Surrogate-model predictions

Within ML-r2SCAN, the F–vacancy pair moving on the C sublattice in 3C-SiC (F-43m) (q = +1) is found to have a migration barrier of 4.58 eV.

Within estimated HSE06, the Sr–Na complex (SrHf–NaHf) in monoclinic HfO<sub>2</sub> (P2<sub>1</sub>/c) (remark: shallow levels aren't counted) is found to have a (-/3-) thermodynamic transition level above the valence band edge of 1.6 eV.